ML estimates for possibly hypothetical materials:

[ML-r2SCAN+rVV10 with HSE06 band edges] Fd-3m YPt2(110) on P63mc AlN(0001)A (remark: this method failed a lab check): Schottky barrier to the conduction band = 3.0 eV
[ML-r2SCAN+rVV10 with HSE06 band edges] film of CoB (210) [Pnma] on SrO (100) [Fm3̄m] (remark: this method failed a lab check): Schottky barrier to the conduction band = 2.4 eV
[ML-r2SCAN+rVV10 with HSE06 band edges] film of Ni₃C (101̄4) [R3̄c] on SnO₂ (110) [P4₂/mnm], fit 4 (remark: this method failed a lab check): Schottky barrier to the conduction band = -0.2 eV
[ML-r2SCAN+rVV10 with HSE06 band edges] film of Ni₃Ge (110) [Pm3̄m] on CsPbF₃ (100) [Pm3̄m] (remark: this method failed a lab check): Schottky barrier to the conduction band = 1.6 eV
[ML-r2SCAN+rVV10 with HSE06 band edges] film of V₃Si (110) [Pm3̄n] on GaAs (110) [F4̄3m] (remark: this method failed a lab check): Schottky barrier to the conduction band = 0.7 eV
[ML-r2SCAN+rVV10 with HSE06 band edges] film of Pb (111) [Fm3̄m] on BaZnF₄ (010) [Cmc2₁] (remark: this method failed a lab check): Schottky barrier to the conduction band = 1.5 eV
[ML-r2SCAN+rVV10 with HSE06 band edges] Fd-3m LaPt2(100) on R-3m LaCuO2(01-12) (remark: this method failed a lab check): Schottky barrier to the conduction band = 1.3 eV
[ML-r2SCAN+rVV10 with HSE06 band edges] film of NbN (101̄0) [P6̄m2] on LiI (100) [Fm3̄m] (remark: this method failed a lab check): Schottky barrier to the conduction band = 4.3 eV
[ML-r2SCAN+rVV10 with HSE06 band edges] film of TiAl (101) [P4/mmm] on CaGe₂O₅ (010) [P1̄] (remark: this method failed a lab check): Schottky barrier to the conduction band = 0.5 eV
[ML-r2SCAN+rVV10 with HSE06 band edges] film of NbAs (101) [I4₁md] on AlF₃ (011̄2) [R3̄c] (remark: this method failed a lab check): Schottky barrier to the conduction band = 3.0 eV
[ML-r2SCAN+rVV10 with HSE06 band edges] film of Al (111) [Fm3̄m] on BiGaO₃ (100) [Pcca] (remark: this method failed a lab check): Schottky barrier to the conduction band = 0.3 eV
[ML-r2SCAN+rVV10 with HSE06 band edges] Fm-3m Pt(110) on C2/c ZnSiO3(100) (remark: this method failed a lab check): Schottky barrier to the conduction band = 2.6 eV
[ML-r2SCAN+rVV10 with HSE06 band edges] film of Au (111) [Fm3̄m] on MgO₂H₂ (0001) [P3̄m1] (remark: this method failed a lab check): Schottky barrier to the conduction band = 5.3 eV
[ML-r2SCAN+rVV10 with HSE06 band edges] film of TbHg (100) [Pm3̄m] on GaGeTe (0001) [R3̄m] (remark: this method failed a lab check; 4f levels left out): Schottky barrier to the conduction band = 0.7 eV
[ML-r2SCAN+rVV10 with HSE06 band edges] film of HfN (100) [Fm3̄m] on MgTe (101̄0) [P6₃mc] (remark: this method failed a lab check): Schottky barrier to the conduction band = 0.9 eV
[ML-r2SCAN+rVV10 with HSE06 band edges] film of BaNb₇O₉ (001) [P4/mmm] on Si₃Ge (112) [P4̄m2] [diamond structure (110)] (remark: this method failed a lab check): Schottky barrier to the conduction band = 0.6 eV
[ML-r2SCAN+rVV10 with HSE06 band edges] film of YZn (111) [Pm3̄m] on Ba₂Bi₂O₅ (100) [P2₁/c] (remark: this method failed a lab check): Schottky barrier to the conduction band = 0.3 eV
[ML-r2SCAN+rVV10 with HSE06 band edges] Pa-3 CuS2(100) on R-3m RbSmSe2(10-14), fit 2 (remark: this method failed a lab check; 4f levels left out): Schottky barrier to the conduction band = 2.2 eV
[ML-r2SCAN+rVV10 with HSE06 band edges] film of PtSn (101̄1) [P6₃/mmc] on Si (111) [Fd3̄m] (remark: this method failed a lab check): Schottky barrier to the conduction band = 0.7 eV
[ML-r2SCAN+rVV10 with HSE06 band edges] I4/mmm In(110) on P4mm PbTiO3(100) (remark: this method failed a lab check): Schottky barrier to the conduction band = 0.5 eV
[ML-r2SCAN+rVV10 with HSE06 band edges] Fm-3m Cu(111) on I-43m Li3NbO4(110) (remark: this method failed a lab check): Schottky barrier to the conduction band = 1.7 eV
[ML-r2SCAN+rVV10 with HSE06 band edges] film of HfB₂ (0001) [P6/mmm] on Zn₂SnO₄ (001) [Imma] [spinel (100)] (remark: this method failed a lab check): Schottky barrier to the conduction band = -0.1 eV
[ML-r2SCAN+rVV10 with HSE06 band edges] I41md NbAs(001) on I4/mmm Sr2TiO4(001) (remark: this method failed a lab check): Schottky barrier to the conduction band = 0.0 eV
[ML-r2SCAN+rVV10 with HSE06 band edges] P63/mmc Mg(0001) on P-4m2 HgCdTe2(001) [zincblende (100)] (remark: this method failed a lab check): Schottky barrier to the conduction band = -0.3 eV